According to ML-r²SCAN with HSE06 band edges, AuSb2 on Si(001) (remark: this method failed a lab check) has an electron barrier of 0.58 eV.

At the ML-r²SCAN level, the (1 0 1) facet of Mg-Ir-Ga compound MgIrGa (P4₂/mmc, #131) shows a surface energy of 1.35 J/m2.

According to ML-r²SCAN, the VNi₂/InGaP₂(001) interface has an interface energy of 0.21 J/m².

At the ML-r²SCAN level, a neutral Tc-site vacancy in cesium potassium technetium oxide CsK₂TcO₄ (I4̄2m, #121) (Tc-rich) shows a formation energy of 4.58 eV.

At the ML-HSE level, the (0 0 1) facet of lead mercury fluoride PbHg₂F₆ (Cmce, #64) (from the bulk band edges) shows an ionization energy of 7.67 eV.

According to ML-r²SCAN, Fe₇₀B₁₁Si₁₀P₉ glass (remark: a learned potential made the glass; the modulus is about 15% above a fully relaxed glass's) has a Young's modulus of 163 GPa.

According to ML-r²SCAN+rVV10, a hexagonal magnesium diboride (0001)/hexagonal molybdenum ditelluride (0001) stack (remark: this method failed a lab check) has a work of separation of 0.79 J/m².

At the ML-r²SCAN level, Pb₂PtTiSr₄O₁₂ (P2₁, #4) shows a bulk modulus of 141 GPa.

According to ML-r²SCAN, crystalline Mo3OsN4 on amorphous ZrO2 (remark: a learned potential made the glass) has a unrelaxed work of separation of 2.38 J/m².

At the ML-r²SCAN level, the strontium scandium indium oxide SrSc₃InO₂ (R3, #146) shows an estimated band gap of 0.00 eV.

At the ML-r²SCAN+rVV10 with HSE06 band edges level, bismuth oxyiodide monolayer on a zirconium silicon telluride electrode (remark: this method failed a lab check) shows an electron barrier of 0.10 eV.

According to ML-r²SCAN, NbAg₂SbO₆ (R3, #146) has a static dielectric constant of 20.3.